{"formula": "Hf3MoMn4", "sg": "P41", "xc": "ML-DFT (r2SCAN)", "Drude plasma energy ħΩ_p [eV]": 2.2}
{"formula": "Ni5CoSe12", "sg": "C2/m", "xc": "ML-r²SCAN+rVV10", "bulk elastic modulus [GPa]": 49}
{"formula": "C12H11N5O", "sg": "P2_1", "xc": "ML-hybrid DFT (HSE06)", "electronic dielectric constant": 2.9}
{"formula": "ordered ZnSe0.25S0.75", "sg": "R3m", "xc": "ML-DFT (r2SCAN)", "modulus of elasticity in shear [GPa]": 34}
{"formula": "Al3Co2Ir9", "sg": "R-3", "xc": "ML-DFT (r2SCAN)", "E_f [eV per atom]": -0.3}
{"formula": "Ba2Ca4Co6Br2ClF21", "sg": "P-1", "xc": "ML-hybrid DFT (HSE06)", "electronic dielectric constant": 2.5}
{"formula": "K(110) bonded to SnO2(110)", "xc": "ML-r²SCAN+rVV10", "remark": "this method failed a lab check", "ideal work of separation (W_sep) [J m-2]": 1.5}
{"formula": "Ga12Ge47Se8S33 glass (at.%)", "xc": "an ML model of a learned potential", "ρ [g/cm^3]": 4.1}
{"formula": "AgMg(110) bonded to baddeleyite-structured ZrO2(111)", "xc": "ML-r²SCAN+rVV10 with HSE06 band edges", "φ_Bn [eV]": 0.9}
{"formula": "Nb6Al11Cu2Au3", "sg": "P1", "xc": "ML-DFT (r2SCAN)", "Drude plasma energy ħΩ_p [eV]": 2.4}
{"formula": "interface of LaInO3 with AgNbO3, (001) orientation, at the in-plane lattice constant of PrScO3", "xc": "an ML model of a dielectric-dependent hybrid with spin–orbit coupling", "remark": "this method failed a lab check", "E_c(second layer) - E_c(first layer) [eV]": -2.1}
{"formula": "La2Te3", "sg": "Fddd", "xc": "ML-r²SCAN+rVV10", "conduction-band effective mass [mₑ]": 0.5}